Neural-network predictions for real and hypothetical materials (not calculations)

Crystal; Symmetry; Method; Remark; Estimated least direct gap [eV]
ZnTe6O13; R-3; ML-r2SCAN meta-GGA; -; 3.5
Ra3SrTb8O16; Pmc21; ML-r2SCAN meta-GGA; 4f levels left out; 3.8
Sr9Si12O15(CN2)6N8; P1; ML-PBE0; -; 5.9
NaTeO3F; C2/m; ML-HSE06 hybrid DFT; -; 4.1
K5VBr8; Cmmm; ML-r²SCAN+U+rVV10; -; 1.6
La2W3O12 (lanthanum(III) tungstate); P213; ML-HSE06 hybrid DFT; -; 6.3
Hg3MnSe4; Pmn21; ML-HSE06 hybrid DFT; -; 0.5
Sr6Sb3P; P21/c; ML-HSE06 hybrid DFT; -; 1.4
MgBi2P2O; P63mc; ML-HSE06 hybrid DFT; -; 1.0
Cs3Ag3Bi2; R-3m; ML-HSE06 hybrid DFT; -; 1.8
Rb3InBi2; Ibam; ML-r²SCAN+rVV10; -; 0.3
CaLu2TiGe3SeS10; Cm; ML-r2SCAN meta-GGA; -; 0.7
KMn2I4Br; I4/mcm; ML-HSE06 hybrid DFT; -; 3.8
Cs2Cu2USe4; Cm; ML-HSE06 hybrid DFT; -; 1.8
Mg3Au3N5; P4bm; ML-r2SCAN meta-GGA; -; 0.9
ScAsSe; Pmm2; ML-r²SCANh; -; 0.7
KCuGaBr4; P21/m; ML-HSE06 hybrid DFT; -; 2.6
InBr3 (indium(III) bromide); R-3; ML-r²SCAN+U+rVV10; -; 3.1
Ag2MoO2I4; C2/m; ML-HSE06 hybrid DFT; -; 0.9
ZnGe15H36C15N6O5; P-1; ML-r²SCAN+rVV10; -; 3.1
C13H14N4O5; P-1; ML-HSE06 hybrid DFT; -; 3.0
K2GeSe3; Cmc21; ML-r2SCAN meta-GGA; -; 2.0
TlMn3GaO8; P3m1; ML-r²SCAN+U; -; 0.9
Li2P2S6; C2/m; ML-r2SCAN meta-GGA; -; 2.4